Surrogate-model predictions

At the ML-predicted r2SCAN+rVV10 level, Cu3Al(001) [Pmmn] on a SrAu2O4(110) [I41/a] substrate (remark: this method failed a lab check: work of separation) shows an interface separation energy of 3.55 J/m2.
At the ML-predicted r2SCAN+rVV10 level, ScNi2(111) [Fd-3m] on a Li(111) [Im-3m] substrate shows an interface separation energy of 2.38 J/m2.
At the ML-predicted r2SCAN+rVV10 level, Cu2GeTe3(121) [Imm2] on a Li2CN2(101) [I4/mmm] substrate (remark: this method failed a lab check: work of separation) shows an interface separation energy of 0.45 J/m2.
According to ML-predicted r2SCAN+rVV10, Pd(111) [Fm-3m] on a PbF2(111) [Fm-3m] substrate (remark: this method failed a lab check: work of separation) has an interface separation energy of 0.8 J/m2.